Properties predicted by machine learning for materials that may not exist:

Ru(0001) on a LaAlO₃(101̄0) substrate
functional: ML-r2SCAN+rVV10 with HSE06 band edges
electron barrier: 2.1 eV

amorphous Si68Mg23Co9 oxynitride with 27% N
functional: ML-r2SCAN+rVV10
remark: a learned potential made the glass
formation energy: -2.3 eV/atom

MgSc₂MoO₆ in P1
functional: ML-r2SCAN+U
mean electron effective mass: 9 electron masses

Zr₅Al₃C(101̄0) contact on PrScO₃(100)
functional: ML-r2SCAN+rVV10 with HSE06 band edges
remark: this method failed a lab check; 4f levels left out
electron barrier: 1.7 eV

Li₈N₂Se in I4₁md
functional: ML-r2SCAN+rVV10
predicted band gap: 2.5 eV

(010) RbTlTe₂ surface in P2₁/c
functional: ML-r2SCAN+rVV10
ionization potential: 4.4 eV

C₂₆H₁₈Li₆O₁₂ in P1̄
functional: ML-r2SCAN+rVV10
mean electron effective mass: 7 electron masses

amorphous Co53Zr47 oxynitride with 60% N
functional: ML-r2SCAN+rVV10
remark: a learned potential made the glass
density: 5.7 g/cm³

cubic ZnS(110)/SrZn₂P₂(101̄1) interface
functional: ML-r2SCAN+rVV10 with HSE06 band edges
valence offset (film less substrate): -1.6 eV

ScHfZrAl in Pmmm
functional: ML-DFT (r2SCAN)
resistivity at 300 K: 49 μΩ cm

Zn₂SiSe₄ in P4̄b2
functional: ML-r2SCAN, quasi-harmonic to first order
mean linear thermal expansion at 300 K by r2SCAN: 9 10⁻⁶/K

Mg(0001) on a Pd₂Si(0001) substrate
functional: ML-r2SCAN+rVV10
remark: this method failed a lab check
work of separation: 2.3 J/m²